However they are worded, all statements below give machine-learned estimates of the named method's results, not calculations or measurements. Some random noise has been added.

In ML-HSE06, the neutral-pair binding energy (positive when the pair is more stable than its separate neutral parts) associated with substitutional B directly beside the W_i defect in Ge (Fd-3m) is about 1.4 eV.
Note on Ti(0001) on AlF3(10-10) (rhombohedral trifluoride structure) with a sheet density of 6.7e14 H atoms per cm² where the two meet (remark: this method failed a lab check: a work of adhesion's change between two substrates): film-substrate work of separation (including relaxation, with the impurity remaining on the surface where it is more stable) with ML-r2SCAN+rVV10 is 1.41 J/m².
Within the ML-HSE06 approximation, the neutral-pair binding energy for the W-on-Ge substitution with one Au atom in an interstitial position as its nearest neighbour in SiGe, ordered as zinc blende (the real alloy is random) takes the value 1.45 eV.
Density functional theory with ML-HSE06 puts the pair binding energy (neutral charge states, negative if unbound) for a single Te atom replacing O next to substitutional Ag on the Y site in bixbyite Y2O3 at 3.2 eV.
For the defect-pair binding energy (all species neutral, positive for attraction) for H at a site normally held by Si next to F occupying one Ge site in SiGe, ordered as zinc blende (the real alloy is random), the ML-HSE06 value is 2.5 eV.
For an overlayer of Ir(001) on zircon-type ZrSiO4(100) with 6.7e14 atoms/cm² of Mn at the buried interface (remark: this method failed a lab check: a work of adhesion's change between two substrates), we find the ML-r2SCAN+rVV10 interfacial work of separation to be 1.79 J/m2.
